Calculated results with some random noise added

{"formula": "bixbyite Y2O3", "case": "F on O's site next to Ge on Y's site", "xc": "approximate HSE06", "binding energy for F_O(+1) + Ge_Y(-1) → F_O–Ge_Y(0) [eV]": 1.09}
{"formula": "anatase TiO2", "case": "V_O-V_Ti complex", "xc": "approximate HSE06", "remark": "the host may rearrange around v_O–v_Ti(+1)", "transition level above valence band (+1/-2) [eV]": 1.7}
{"formula": "InGaZnO4", "sg": "P2/m", "case": "gallium vacancy, an ordered alloy", "xc": "approximate HSE06", "remark": "the host may rearrange around v_Ga(0); v_Ga can rearrange into a lower defect", "energy of the 0/-3 transition above the valence band top [eV]": 2.14}
{"formula": "silicon", "case": "Au at a site normally held by Si and an extra H atom between lattice sites side by side", "xc": "approximate HSE06", "(0/-1) level measured from the valence band maximum [eV]": 0.19}